monoclinic MgZrS₃ (#11) by ML-r²SCAN => electron effective mass 0.81 mₑ
tetragonal ErBi₂O₄Br (#123), bromine on the oxygen site (BrO) by ML-HSE (remark: further charges may be stable; 4f levels left out) => (+1/0) level relative to the valence band maximum 2.40 eV